Properties predicted by machine learning for known or invented materials

Calculations on a La₀.₅Bi₀.₅LuO₃/strontium zirconate heterostructure on NaNbO₃(001) with an ML model of a dielectric-dependent hybrid + spin-orbit coupling (remark: this method failed a lab check) yield a VBO (La₀.₅Bi₀.₅LuO₃ − SrZrO₃) of 1.46 eV.

Calculations on a NaTa₀.₂₅Sb₀.₇₅O₃/LaLu₀.₇₅Y₀.₂₅O₃ heterostructure on SrZr₀.₅Sn₀.₅O₃(001) with an ML model of a dielectric-dependent hybrid + spin-orbit coupling (remark: this method failed a lab check) yield a VBO (NaTa₀.₂₅Sb₀.₇₅O₃ − LaLu₀.₇₅Y₀.₂₅O₃) of -0.78 eV.

Calculations on a Ba₀.₅Sr₀.₅Zr₀.₂₅Hf₀.₇₅O₃/strontium hafnate heterostructure on KTaO₃(001) with an ML model of a dielectric-dependent hybrid + spin-orbit coupling (remark: this method failed a lab check) yield a VBO (Ba₀.₅Sr₀.₅Zr₀.₂₅Hf₀.₇₅O₃ − SrHfO₃) of 0.03 eV.

Calculations on a barium stannate/strontium zirconate heterostructure on YLuO₃(001) with an ML model of a dielectric-dependent hybrid + spin-orbit coupling (remark: this method failed a lab check) yield a VBO (BaSnO₃ − SrZrO₃) of -0.13 eV.

Calculations on a potassium niobate/K₀.₅Ag₀.₅TaO₃ heterostructure on Ba₀.₅Pb₀.₅SnO₃(001) with an ML model of a dielectric-dependent hybrid + spin-orbit coupling (remark: this method failed a lab check) yield a VBO (KNbO₃ − K₀.₅Ag₀.₅TaO₃) of 0.09 eV.

With an ML model of a dielectric-dependent hybrid + spin-orbit coupling, we obtain for β-Al0.25In0.25Ga1.5O3/β-AlIn0.25Ga0.75O3 on β-Al0.5In0.25Ga1.25O3(010) (remark: this method failed a lab check) a VBO (β-Al₀.₂₅In₀.₂₅Ga₁.₅O₃ − β-AlIn₀.₂₅Ga₀.₇₅O₃) of 0.09 eV.

With an ML model of a dielectric-dependent hybrid + spin-orbit coupling, we obtain for a β-(Al₀.₇₅In₀.₂₅)₂O₃/β-(Al₀.₃₇₅Ga₀.₆₂₅)₂O₃ heterostructure on β-Al₀.₅In₀.₅GaO₃(010) (remark: this method failed a lab check) a VBO (β-Al₁.₅In₀.₅O₃ − β-Al₀.₇₅Ga₁.₂₅O₃) of -0.30 eV.

With an ML model of a dielectric-dependent hybrid + spin-orbit coupling, we obtain for a β-(Al₀.₇₅Ga₀.₂₅)₂O₃/β-Al₁.₂₅In₀.₂₅Ga₀.₅O₃ heterostructure on β-Al₀.₅Ga₁.₅O₃(2̄01) (remark: this method failed a lab check) a VBO (β-Al₁.₅Ga₀.₅O₃ − β-Al₁.₂₅In₀.₂₅Ga₀.₅O₃) of -0.31 eV.

Calculations on SrTiO3/K0.5Ag0.5Nb0.75Sb0.25O3 on PrScO3(001) with an ML model of a dielectric-dependent hybrid + spin-orbit coupling (remark: this method failed a lab check) yield a VBO (SrTiO₃ − K₀.₅Ag₀.₅Nb₀.₇₅Sb₀.₂₅O₃) of 0.20 eV.

With an ML model of a dielectric-dependent hybrid + spin-orbit coupling, we obtain for Sr0.5Ca0.5Zr0.75Hf0.25O3/Ba0.5Ca0.5TiO3 on GdScO3(001) (remark: this method failed a lab check) a VBO (Sr₀.₅Ca₀.₅Zr₀.₇₅Hf₀.₂₅O₃ − Ba₀.₅Ca₀.₅TiO₃) of -0.74 eV.

With an ML model of a dielectric-dependent hybrid + spin-orbit coupling, we obtain for a LaAl₀.₅Sc₀.₅O₃/potassium niobate heterostructure on KNbO₃(001) (remark: this method failed a lab check) a VBO (LaAl₀.₅Sc₀.₅O₃ − KNbO₃) of -0.14 eV.

Calculations on a β-Al₁.₂₅In₀.₅Ga₀.₂₅O₃/β-Al₀.₅In₀.₅GaO₃ heterostructure on β-Al₀.₅Ga₁.₅O₃(2̄01) with an ML model of a dielectric-dependent hybrid + spin-orbit coupling (remark: this method failed a lab check) yield a VBO (β-Al₁.₂₅In₀.₅Ga₀.₂₅O₃ − β-Al₀.₅In₀.₅GaO₃) of -0.31 eV.